Estimated by a model fitted to DFT

α-Al2O3 [R-3c, #167], Ca_Al-Re_Al pair by ML-predicted hybrid DFT (HSE06) (remark: shallow levels aren't counted) -> (+2/+3) thermodynamic transition level above the valence band edge 0.9 eV
ferroelectric orthorhombic HfO2, Sn_Hf-Fe_i pair by estimated hybrid DFT (HSE06) (remark: shallow levels aren't counted) -> (+2/+3) thermodynamic transition level above the valence band edge 1.84 eV